A machine-learned model estimated all of the following values to approximate the stated functional; they are not calculations or measurements. Some random noise has been added.

For an overlayer of Pt(111) on Ta$_{3}$N$_{5}$(110) with nitrogen at an areal density of 10.7 nm^-2 at the buried interface (remark: this method failed its lab check), we find the surrogate r²SCAN+rVV10 relaxed adhesion energy (work per area to split the interface, minimized over which surface keeps the impurity) to be about 0.4 J/m^2.
System: selenium occupying one Si site at the Si(001) face beneath a layer of NbGe$_{2}$ (remark: an idealized interface); functional: surrogate r2SCAN; segregation energy: -1.9 eV.
Applied to Fe(110) in contact with Sn-terminated Zr$_{2}$SnC(0001) across an interface containing 8.0 sulfur atoms per square nanometre (remark: not checked against measurements), surrogate r2SCAN gives the relaxed film-substrate work of separation as 0.1 J/m^2.
For interstitial B next to interstitial Li in diamond-cubic Ge (Fd-3m), the E_bind (neutral defects, > 0 is attractive) at the surrogate HSE06 level of theory is about 1.2 eV.
If surrogate HSE06 is used for a Ca–Pt defect pair (Ca$_{\mathrm{Zr}}$–Pt$_{\mathrm{i}}$) in monoclinic zirconium oxide (P2$_1$/c), the resulting binding energy (positive if they attract) (between neutral defects) is 5.4 eV.
For CuAu(101)/B-terminated NbB$_{2}$(0001) with 0.62 ML of zirconium between film and substrate (remark: this method has passed no lab check, and failed one on pairs that react), surrogate r²SCAN+rVV10 gives the relaxed adhesion energy (work per area to split the interface, minimized over which surface keeps the impurity) as about 3.9 J/m^2.
Within surrogate HSE06, the complex binding energy for neutral pair from neutral constituents (positive means attraction) for germanium incorporated on the lanthanum sublattice adjacent to an aluminum vacancy in rhombohedral perovskite LaAlO3 comes to 4.3 eV.
Applied to the Ir(001)/IrO$_{2}$(110) boundary decorated with oxygen at 0.73 monolayer coverage (remark: this method has passed no lab check, and failed one on pairs that react), surrogate r²SCAN+rVV10 gives the impurity-modified work of separation as about 1.3 J/m^2.
The surrogate r2SCAN functional places the segregation energy (energy change on moving the dopant from inside the semiconductor to its most stable interface site) for one platinum atom in an interstitial position at the buried interface of a-Hf$_{2}$La$_{2}$O$_{7}$-covered Si(001) (remark: an idealized interface; a learned potential made the glass) at about -0.23 eV.
Question: For the gold–chromium complex (Au_i–Cr_Si) in zinc-blende Si0.5Ge0.5 (F-43m, ordered alloy phase), what is the binding energy (positive if they attract) (between neutral defects) in surrogate HSE06? Answer: 2.7 eV.
The value we adopt for the surrogate HSE06 association energy (neutral pair from neutral constituents, positive if bound) of the vacancy-Br pair (VF–BrF) in fluorite calcium fluoride is 0.5 eV.
Q: What is the surrogate HSE06 binding energy of the complex for neutral defects (> 0 is attractive) for the Pd interstitial complexed with Te incorporated on the N sublattice in wurtzite GaN (No. 186)? A: about 1.0 eV.
System: one scandium atom in an interstitial position at the buried interface of ReSi-covered Si(111) (remark: an idealized interface); functional: surrogate r2SCAN; segregation energy (best interface site versus semiconductor bulk, negative values favour pile-up): about -1.9 eV.
The work of separation (relaxed, with the impurity staying on whichever surface gives the lower energy) for the Bi(0001)/Pd$_{2}$Si(10-11) interface after the addition of an amount of chlorine equivalent to 1.12 ML (remark: this method has passed no lab check, and failed one on pairs that react), according to surrogate r²SCAN+rVV10, is 0.45 J/m^2.
In the surrogate HSE06 description of a vacancy of Ge next to Sr on Ge's site in diamond-cubic Ge (Fd-3m), the binding energy Eb for neutral defects (positive = bound) is 2.7 eV.
